Estimated by a model fitted to DFT

film of lanthanum(001) on C-terminated Ti₃AlC(111)
functional: ML-estimated r²SCAN+rVV10
remark: this method has passed no lab check, and failed one on pairs that react
ideal work of separation (W_sep): 3.04 J m⁻²

Pnma diniobium carbide (100) on an Im-3m tantalum(110) substrate
functional: ML-estimated r²SCAN+rVV10
separation work: 3.82 J m⁻²

Pm-3m NbIr3(110) on P63/mmc Mg(10-10)
functional: ML-estimated r²SCAN+rVV10
separation work: 3.96 J m⁻²

film of copper(001) on indium tantalate (−111)
functional: ML-estimated r²SCAN+rVV10
remark: this method failed a lab check: a work of adhesion's change between two substrates
ideal work of separation (W_sep): 1.24 J m⁻²

P6/mmm scandium diboride (11-20) on an I4₁/a barium tungstate (101) substrate
functional: ML-estimated r²SCAN+rVV10
remark: this method failed a lab check: work of separation
separation work: 1.05 J m⁻²

Pmmn Cu₃Al(100) on a Cmcm indium(I) iodide (001) substrate
functional: ML-estimated r²SCAN+rVV10
remark: this method failed a lab check: work of separation
separation work: 0.75 J m⁻²

P6₂22 niobium digermanide (10-11) on a Pcca BiGaO₃(001) substrate
functional: ML-estimated r²SCAN+rVV10
remark: this method failed a lab check: work of separation
separation work: 1.22 J m⁻²

P-3m1 Ni₂In₃(10-10) on a Pm-3m AuZn(111) substrate
functional: ML-estimated r²SCAN+rVV10
separation work: 2.4 J m⁻²

Pm-3m MgPd(111) on a Fm-3m Co₂MnSi(110) substrate
functional: ML-estimated r²SCAN+rVV10
separation work: 2.97 J m⁻²

film of tungsten(110) on indium tantalate (−111)
functional: ML-estimated r²SCAN+rVV10
remark: this method failed a lab check: a work of adhesion's change between two substrates
ideal work of separation (W_sep): 2.08 J m⁻²

R-3c nickel carbide (11-23) on an Imm2 SrSi₆N₈(010) substrate
functional: ML-estimated r²SCAN+rVV10
remark: this method failed a lab check: work of separation
separation work: 2.42 J m⁻²

Fm-3m rhodium(110) on a C2/c neodymium metaborate (10-1) substrate
functional: ML-estimated r²SCAN+rVV10
remark: this method failed a lab check: work of separation
separation work: 1.16 J m⁻²